Formula & Space group & System & Theory & Formation energy of a close antisite pair [eV] \\
\hline
Cs2S2O3·H2O & C2/m, monoclinic & H–Cs exchange defect, charge: 0 & ML-r²SCAN & 2.52 \\
AgCuZrSe3 & Cmcm & Zr and Se on each other's sites, charge: 0 & ML-r2SCAN+rVV10 & 5.54 \\
Sr2ZnSiS5 & P4/nmm, tetragonal & Sr–Zn exchange defect, charge: 0 & ML-r2SCAN+rVV10 & 2.91 \\
Rb2AgAuCl6 & I4/mmm, tetragonal & Ag–Au exchange defect, charge: 0 & ML-r2SCAN+rVV10 & 0.35 \\
TaW14Mo & Cmmm & Ta and W on each other's sites, charge: 0 & ML-r²SCAN & -0.15 \\
NbW7 & Im-3m, cubic & Nb–W exchange defect, charge: 0 & ML-r²SCAN & 0.00 \\
BaZn2S3 & Fdd2, orthorhombic & Ba–Zn exchange defect, charge: 0 & ML-r²SCAN & 2.97 \\
RaMn7O12 & Im-3, cubic & Mn–Ra exchange defect, charge: 0 & ML-r2SCAN+U & 3.96 \\
Al2Tm & I4/mmm & Al and Tm on each other's sites, charge: 0 & ML-r²SCAN & 2.86 \\
ordered CaHf0.5Ti0.5N2 & P2/m, monoclinic & Ti–Ca exchange defect, charge: 0 & ML-r²SCAN & 1.15 \\
Nb3Si & P42/n & Nb and Si on each other's sites, charge: 0 & ML-r²SCAN & 3.29 \\
Zn4SiP8 & I41/a, tetragonal & Zn–Si exchange defect, charge: 0 & ML-r²SCAN & 1.64 \\
Sr4AlSbO8 & Cmmm, orthorhombic & Al–Sb exchange defect, charge: 0 & ML-r²SCAN & 0.78 \\
YLa & Pm-3m, cubic & La–Y exchange defect, charge: 0 & ML-r²SCAN & 0.23 \\
ordered In0.75Al0.25As & P-43m, cubic & Al–In exchange defect, charge: 0 & ML-r2SCAN+rVV10 & -0.07 \\
GaZn2Sn2 & P4/nmm & Sn and Zn on each other's sites, charge: 0 & ML-r²SCAN & 0.40 \\
Fe7Pd3 & C2/m, monoclinic & Pd–Fe exchange defect, charge: 0 & ML-r²SCAN & -0.07 \\
Mn3Sb4O6F6 & I-43m, cubic & Mn–Sb exchange defect, charge: 0 & ML-r2SCAN+U & 1.90 \\
LiGeS & P21/c, monoclinic & Li–Ge exchange defect, charge: 0 & ML-r2SCAN+rVV10 & 1.59 \\
Y3Pd2Al7 & R-3m, rhombohedral & Pd–Al exchange defect, charge: 0 & ML-r²SCAN & 0.93 \\
V2Ga3 & Immm, orthorhombic & V–Ga exchange defect, charge: 0 & ML-r²SCAN & 1.76 \\
MgPdAgGa & F-43m, cubic & Ga–Mg exchange defect, charge: 0 & ML-r²SCAN & 0.30 \\
MgNi6Ge6 & P6/mmm, hexagonal & Mg–Ge exchange defect, charge: 0 & ML-r²SCAN & 0.68 \\
YScGe3Rh5 & C2/m & Y and Rh on each other's sites, charge: 0 & ML-r²SCAN & 3.02 \\